Output of a DFT surrogate for materials that may not exist.

When Ba3SrTa2O9 (space group P-3m1) is calculated with ML-r²SCAN, the hole effective mass is 2.59 m0.